A machine-learned model estimated all of the following values to approximate the stated functional; they are not calculations or measurements. Some random noise has been added.

In ML-predicted HSE06, the E_bind (energy released on pairing) for neutral defects associated with Mo on Ti's site next to Zr on Ti's site in anatase TiO2 (I41/amd) is 0.5 eV.
The ML-predicted r2SCAN impurity-modified work of separation for the Ni (001)/tetragonal zirconia-structured ZrO₂ (101) junction incorporating hydrogen at an areal density of 7.7 nm^-2 (remark: not checked against measurements) is 0.65 J m⁻².
Using ML-predicted r2SCAN, we find that the interfacial dopant segregation energy for the As_Si substitutional defect at the interface of Li (bcc) on SiGe (110) (remark: an idealized interface) is -1.21 eV.
The ML-predicted r2SCAN result for the dopant segregation energy (positive if the dopant prefers the semiconductor interior to every interface site) of one magnesium atom in place of a host Si atom placed at the Hf₂Ga₃-on-Si (110) interface (remark: an idealized interface) is -3.5 eV.
The entry for Si containing the Sc_i defect attached to a monovacancy with three Ga substituted in its first shell (remark: all defects neutral) records the ML-predicted HSE06 interstitial-to-cluster binding energy as about 2.2 eV.
The ML-predicted HSE06 number for the association energy (energy cost of separating the pair) for neutral pair from neutral constituents of a vacancy of O next to Zn on Ge's site in rutile GeO2 (P42/mnm) is 3.93 eV.
[ML-predicted HSE06] The binding energy (positive if they attract) (between neutral defects) for interstitial Hf next to interstitial Hf in anatase TiO2 (I41/amd) is -0.6 eV.
Going by ML-predicted r2SCAN+rVV10, the relaxed work of separation (impurity left on the energetically preferred surface) for Cu (111)/HfSiO₄ (101) with manganese at an areal density of 6.9 nm^-2 between film and substrate (remark: this method failed a lab check: a work of adhesion's change between two substrates) should be 2.0 J m⁻².
The short answer is that the ML-predicted r2SCAN+rVV10 interfacial work of separation (both surfaces relaxed, impurity retained by the one that binds it more strongly) for MoO₂ (010) covered first with 3.7e14 atoms/cm² of magnesium and then with Ag (111) (remark: this method has passed no lab check, and failed one on pairs that react) is 1.67 J m⁻².
The ML-predicted r2SCAN value of the relaxed adhesion energy (work per area to split the interface, minimized over which surface keeps the impurity) for the Ag (001)/MgF₂ (110) stack with fluorine at 0.92 monolayer coverage between the layers (remark: not checked against measurements) is 1.0 J m⁻².
